Machine-learning estimates, not calculations

At the ML-predicted r²SCAN+rVV10 level, YGe3(001) (Cmcm)/Ac(100) (Fm-3m) shows a work of separation of 2.17 J/m².
According to ML-predicted r²SCAN+rVV10, CdZnTe2(001) (P-4m2) [zincblende (100)]/NaI(100) (Fm-3m) has a work of separation of 0.35 J/m².
According to ML-predicted r²SCAN+rVV10, Ni(111) (Fm-3m)/Zr5Al3C(0001) (P63/mcm) has a work of separation of 4.02 J/m².
According to ML-predicted r²SCAN+rVV10, ScNiBi(100) (F-43m)/SrTiO3(100) (Pm-3m) has a work of separation of 1.63 J/m².